Rough figures, taken from calculations and perturbed at random

* cubic yttrium(III) oxide, H–Si complex (H_i–Si_Y): approximate hybrid DFT (HSE06) binding energy ((Si_Y–H_i)^{0} from Si_Y^{1+} + H_i^{1-}, positive means attraction) 0.62 eV
* zinc-blende indium monophosphide [No. 216], vacancy–S complex (VP–SP): approximate hybrid DFT (HSE06) binding energy (Fermi level in the middle of the gap, positive means attraction) -0.04 eV
* wurtzite gallium mononitride [No. 186], N–Mn complex (N_i–Mn_Ga): approximate hybrid DFT (HSE06) binding energy (neutral defects, positive means attraction) 2.46 eV
* A-type lanthanum(III) oxide, Y–Si complex (YLa–SiLa): approximate hybrid DFT (HSE06) (remark: Si_La–Y_La(-1) has rearranged away from the named sites; the host may rearrange around Si_La–Y_La(-1)) binding energy ((Si_La–Y_La)^{1-} from Si_La^{1-} + Y_La^{0}, positive means attraction) 0.86 eV
* hafnium zirconate [No. 7], W–La complex (WHf–LaHf), alloy with ordered site occupancy: approximate hybrid DFT (HSE06) binding energy ((La_Hf–W_Hf)^{0} from La_Hf^{1-} + W_Hf^{1+}, positive means attraction) 0.01 eV
* baddeleyite-type hafnium dioxide, O–Ti complex (O_i–Ti_Hf): approximate hybrid DFT (HSE06) binding energy ((Ti_Hf–O_i)^{2+} from Ti_Hf^{0} + O_i^{2+}, positive means attraction) 0.64 eV
* wurtzite aluminium nitride, Li–Hf complex (LiAl–HfAl): approximate hybrid DFT (HSE06) binding energy (Fermi level in the middle of the gap, positive means attraction) 1.35 eV
* alpha-quartz silicon(IV) oxide, Cu–Mg complex (Cu_i–Mg_Si): approximate hybrid DFT (HSE06) (remark: the host may rearrange around Mg_Si–Cu_i(-3); Mg_Si–Cu_i(-3) may not be converged; Mg_Si–Cu_i can rearrange into a lower defect; the host may rearrange around Cu_i(-1)) binding energy ((Mg_Si–Cu_i)^{3-} from Mg_Si^{2-} + Cu_i^{1-}, positive means attraction) -0.27 eV
* beta-trisilicon tetranitride, H–Mg complex (H_i–Mg_Si): approximate hybrid DFT (HSE06) binding energy (neutral defects, positive means attraction) 4.76 eV
* c-indium sesquioxide, vacancy–Zn complex (VIn–ZnIn): approximate hybrid DFT (HSE06) (remark: the host may rearrange around Zn_In–v_In(+2); the host may rearrange around Zn_In(+1); the host may rearrange around v_In(+1)) binding energy ((Zn_In–V_In)^{2+} from Zn_In^{1+} + V_In^{1+}, positive means attraction) 0.98 eV
* monoclinic zirconium oxide, Sr–C complex (SrZr–CO): approximate hybrid DFT (HSE06) binding energy ((C_O–Sr_Zr)^{4-} from C_O^{2-} + Sr_Zr^{2-}, positive means attraction) -1.09 eV
* 2H-tungsten(IV) selenide, O–Mo complex (OSe–MoW): approximate hybrid DFT (HSE06) binding energy (neutral defects, positive means attraction) 0.11 eV